Neural-network predictions for possibly hypothetical materials (not first-principles results):

ML-r2SCAN run on Hf4InP [I422, no. 97] finished: incompressibility = 134 GPa
ML-PBEsol run on CaPtAg [Cmcm, no. 63] finished: incompressibility = 90 GPa
ML-r2SCAN+rVV10 run on Cs2Ba2SrO4 [C2/m] finished: incompressibility = 30.8 GPa
ML-r2SCAN run on Mg2AuSiAl [P2_1/m, no. 11] finished: incompressibility = 77 GPa
ML-r2SCAN+U run on K2Mg2Zr2O7 [P-31m, no. 162] finished: incompressibility = 113 GPa
ML-r2SCAN run on Nb2FeSi3 [P63/mmc] finished: incompressibility = 208 GPa
ML-r2SCAN run on MnMoB2 [Amm2] finished: incompressibility = 266 GPa
ML-r2SCAN+rVV10 run on NiAgZnBi2 [Cm] finished: incompressibility = 72 GPa